{"formula": "CsLi2CuS2", "sg": "Pnnm", "xc": "ML-r2SCAN meta-GGA", "r2SCAN gap without the coupling [eV]": 2.5}
{"formula": "Rb5HI4", "sg": "Immm", "xc": "ML-r2SCAN meta-GGA", "r2SCAN gap without the coupling [eV]": 3.8}
{"formula": "bromine", "sg": "Cmce", "xc": "ML-r2SCAN meta-GGA", "r2SCAN gap without the coupling [eV]": 1.7}
{"formula": "B26H30N12O8", "sg": "P-1", "xc": "ML-r2SCAN meta-GGA", "r2SCAN gap without the coupling [eV]": 4.7}
{"formula": "Pt2SSe3", "sg": "C2/m", "xc": "ML-r2SCAN meta-GGA", "r2SCAN gap without the coupling [eV]": 0.6}
{"formula": "B5H8BrN2O4", "sg": "Pma2", "xc": "ML-r2SCAN meta-GGA", "r2SCAN gap without the coupling [eV]": 5.5}
{"formula": "RbSc5S8", "sg": "C2/m", "xc": "ML-r2SCAN meta-GGA", "r2SCAN gap without the coupling [eV]": 1.9}
{"formula": "B12H10ClCuN6", "sg": "P-1", "xc": "ML-r2SCAN meta-GGA", "r2SCAN gap without the coupling [eV]": 2.3}
{"formula": "Li2SiTeO6", "sg": "R3", "xc": "ML-r2SCAN meta-GGA", "r2SCAN gap without the coupling [eV]": 4.4}
{"formula": "Cs2AgZn(SZrN)5", "sg": "Pmn21", "xc": "ML-r2SCAN meta-GGA", "r2SCAN gap without the coupling [eV]": 1.5}
{"formula": "C12H8AgN3Se5", "sg": "P-1", "xc": "ML-r2SCAN meta-GGA", "r2SCAN gap without the coupling [eV]": 0.9}
{"formula": "YAlCSe", "sg": "P63mc", "xc": "ML-r2SCAN meta-GGA", "r2SCAN gap without the coupling [eV]": 1.3}
{"formula": "CsK2N", "sg": "Fm-3m", "xc": "ML-r2SCAN meta-GGA", "r2SCAN gap without the coupling [eV]": 0.8}
{"formula": "Rb2Li2YBi3S8", "sg": "P21", "xc": "ML-r2SCAN meta-GGA", "r2SCAN gap without the coupling [eV]": 1.9}
{"formula": "MgSb2TiO6", "sg": "R3", "xc": "ML-r2SCAN meta-GGA", "r2SCAN gap without the coupling [eV]": 2.8}
{"formula": "Rb2ZrIBr5", "sg": "I4mm", "xc": "ML-r2SCAN meta-GGA", "r2SCAN gap without the coupling [eV]": 2.5}
{"formula": "Ag8SiSe6", "sg": "Pmn21", "xc": "ML-r2SCAN meta-GGA", "r2SCAN gap without the coupling [eV]": 0.6}
{"formula": "Sr2ZnAs2", "sg": "Cmc21", "xc": "ML-r2SCAN meta-GGA", "r2SCAN gap without the coupling [eV]": 0.9}
{"formula": "PbC4NH5Se2", "sg": "P-1", "xc": "ML-r2SCAN meta-GGA", "r2SCAN gap without the coupling [eV]": 1.9}
{"formula": "Os3Al2Ge3", "sg": "P-4n2", "xc": "ML-r2SCAN meta-GGA", "r2SCAN gap without the coupling [eV]": 0.7}
{"formula": "ordered Na0.6Li0.4InRh4O8", "sg": "P-1", "xc": "ML-r2SCAN meta-GGA", "r2SCAN gap without the coupling [eV]": 1.0}
{"formula": "C12H16Cl3Cd3N4", "sg": "P-1", "xc": "ML-r2SCAN meta-GGA", "r2SCAN gap without the coupling [eV]": 3.3}
{"formula": "Zn4CaF10", "sg": "I4/m", "xc": "ML-r2SCAN meta-GGA", "r2SCAN gap without the coupling [eV]": 5.2}
{"formula": "yttrium gallium garnet", "sg": "Ia-3d", "xc": "ML-r2SCAN meta-GGA", "r2SCAN gap without the coupling [eV]": 4.2}